Approximate values from a learned model for real and hypothetical materials (not simulated directly).

With ML-r2SCAN meta-GGA, we obtain for the AlSb(001)/Ti$_3$Cu$_4$ interface an interface energy of 0.32 J/m².